# Estimates from a network trained on simulations for possibly hypothetical materials (not first-principles results)

1. amorphous Ge8Te92: ML-r2SCAN+rVV10 (remark: a learned potential made the glass) Young's modulus of elasticity 19.0 GPa
2. Fe41B35Co20Ta4 metallic glass: ML-r²SCAN (remark: a learned potential made the glass; the modulus is about 15% above a fully relaxed glass's) Young's modulus of elasticity 215 GPa
3. a-Zr0.65Ba0.35O0.71N0.63: ML-r2SCAN+rVV10 (remark: a learned potential made the glass) Young's modulus of elasticity 80 GPa
4. a-SnO2-In2O3-Bi2O3 (molar ratio 83.7:10.5:5.8): ML-r2SCAN+rVV10 (remark: a learned potential made the glass) Young's modulus of elasticity 115 GPa
5. amorphous Ta80B15Mo5: ML-r²SCAN (remark: a learned potential made the glass; the modulus is about 15% above a fully relaxed glass's) Young's modulus of elasticity 174 GPa
6. a-ZrO2-Al2O3-SiO2-GeO2 (molar ratio 38.6:17:23.4:21.1): ML-r2SCAN+rVV10 (remark: a learned potential made the glass) Young's modulus of elasticity 105 GPa
7. a-ZrO2-Al2O3-HfO2-TiO2 (molar ratio 72.8:15.6:8.1:3.5): ML-r2SCAN+rVV10 (remark: a learned potential made the glass) Young's modulus of elasticity 144 GPa
8. amorphous Fe61B22Sn13Al4: ML-r²SCAN (remark: a learned potential made the glass; the modulus is about 15% above a fully relaxed glass's) Young's modulus of elasticity 133 GPa
9. a-P2O5-Bi2O3 (molar ratio 78:22): ML-r2SCAN+rVV10 (remark: a learned potential made the glass) Young's modulus of elasticity 51.4 GPa
10. a-Te65Se27Ge8: ML-r2SCAN+rVV10 (remark: a learned potential made the glass) Young's modulus of elasticity 17.8 GPa
11. amorphous Sb36Si6Te49S9: ML-r2SCAN+rVV10 (remark: a learned potential made the glass) Young's modulus of elasticity 19.2 GPa
12. a-Ta2O5-La2O3 (molar ratio 51:49): ML-r2SCAN+rVV10 (remark: a learned potential made the glass) Young's modulus of elasticity 85 GPa
13. amorphous Sn72Ca12Al10Si6 oxide: ML-r2SCAN+rVV10 (remark: a learned potential made the glass) Young's modulus of elasticity 118 GPa
14. amorphous Ge30Si8Sb62: ML-r2SCAN+rVV10 (remark: a learned potential made the glass) Young's modulus of elasticity 41.1 GPa
15. amorphous Si95Zr5 oxynitride with 87% N: ML-r2SCAN+rVV10 (remark: a learned potential made the glass) Young's modulus of elasticity 231 GPa
16. a-SiO2-P2O5-B2O3 (molar ratio 64.9:18.9:16.2): ML-r2SCAN+rVV10 (remark: a learned potential made the glass) Young's modulus of elasticity 51.6 GPa
17. Ca61Zr24Zn15 metallic glass: ML-r²SCAN (remark: a learned potential made the glass; the modulus is about 15% above a fully relaxed glass's) Young's modulus of elasticity 23.9 GPa
18. a-Sc2O3-ZrO2-B2O3-Al2O3 (molar ratio 69.6:21.4:5.4:3.6): ML-r2SCAN+rVV10 (remark: a learned potential made the glass) Young's modulus of elasticity 137 GPa
19. amorphous Si56Mg37Zr7 oxide: ML-r2SCAN+rVV10 (remark: a learned potential made the glass) Young's modulus of elasticity 90 GPa
20. Mo78Si16B6 metallic glass: ML-r²SCAN (remark: a learned potential made the glass; the modulus is about 15% above a fully relaxed glass's) Young's modulus of elasticity 198 GPa
21. a-GeO2-B2O3-SiO2 (molar ratio 56.1:27.4:16.6): ML-r2SCAN+rVV10 (remark: a learned potential made the glass) Young's modulus of elasticity 38.0 GPa
22. amorphous W-Al-O-N (cation ratio W:Al = 84:16, N/(N+O) = 0.4): ML-r2SCAN+rVV10 (remark: a learned potential made the glass) Young's modulus of elasticity 96 GPa
23. amorphous Si42K42Na10P6 oxide: ML-r2SCAN+rVV10 (remark: a learned potential made the glass) Young's modulus of elasticity 35.0 GPa
24. a-SiO2-Al2O3-SrO (molar ratio 64.2:23.5:12.3): ML-r2SCAN+rVV10 (remark: a learned potential made the glass) Young's modulus of elasticity 78 GPa